LaNb2Fe3 (space group Pm) | ML-DFT-r2SCAN | bulk modulus: 97 GPa
Y2Pt3Si (space group Pmc2_1) | ML-DFT-r2SCAN | bulk modulus: 139 GPa
Mo4Cu8In3Al (space group Pm-3m) | ML-DFT-r2SCAN | bulk modulus: 163 GPa
S3O9 (space group R3m) | ML-DFT-r2SCAN | bulk modulus: 10.5 GPa
BaCa10P4 (space group C2/m) | ML-DFT-r2SCAN | bulk modulus: 25.2 GPa
GaNb12Sn3 (space group Pmmm) | ML-DFT-r2SCAN | bulk modulus: 171 GPa
CaPtAgSn2 (space group P4/nmm) | ML-DFT-r2SCAN | bulk modulus: 80 GPa
Ba2Sr3Mg4 (space group P-3m1) | ML-DFT-r2SCAN | bulk modulus: 16.5 GPa